Rough figures, taken from calculations and perturbed at random

* tetragonal SrTiO3, ruthenium interstitial migration, +1 charge state, unpaired electrons: 1: approximate r²SCAN (remark: The search reached its limit of time before it had tried every likely hop, so a lower path is likelier than usual; The lowest form's or the saddle's largest moves, in the smaller cell and then in HSE06, add up to over 0.8 Å, so HSE06's value is less sure) migration barrier (in all three dimensions) 1.87 eV
* fluorite-type CaF2, tin interstitial migration, +2 charge state: approximate r²SCAN (remark: r2SCAN's barrier changed by -0.37 eV from the smaller supercell to the larger, so it may not be converged in the cell's size) migration barrier (in all three dimensions) 2.48 eV
* tetragonal SnO, chlorine interstitial migration, +1 charge state: approximate HSE06 migration barrier (within the (0 0 1) plane) 1.62 eV
* CdTe in F-43m, In migration by the vacancy mechanism, zinc-blende, on Cd's site, paired with a vacancy of Cd, charge -1: approximate r²SCAN migration barrier (in all three dimensions) 1.16 eV
* zinc-blende AlAs, diffusion of the Hf_{Al}-V_{Al} complex, -2 charge state: approximate HSE06 migration barrier (in all three dimensions) 2.09 eV
* monoclinic ZrO2, gallium interstitial migration, +3 charge state: approximate HSE06 migration barrier (within the (1 0 0) plane) 2.18 eV
* 3C-SiC, diffusion of the Ge_{Si}-V_{Si} complex, neutral, unpaired electrons: 2: approximate r²SCAN migration barrier (in all three dimensions) 4.49 eV
* W in Im-3m, Cr migration by the vacancy mechanism, bcc, on W's site, paired with a vacancy of W: approximate r²SCAN (remark: The final single points moved r2SCAN's barrier by +0.25 eV, so it depends on the k-points, or on which electronic state a run finds) migration barrier (in all three dimensions) 1.63 eV
* YF3 in Pnma, Hf migration by the interstitial mechanism, orthorhombic, charge +4: approximate r²SCAN (remark: The lowest form's or the saddle's largest moves, in the smaller cell and then in HSE06, add up to over 0.8 Å, so HSE06's value is less sure) migration barrier (along [0 1 0]) 1.81 eV
* rhombohedral LaAlO3, lithium interstitial migration, +1 charge state: approximate r²SCAN migration barrier (in all three dimensions) 0.55 eV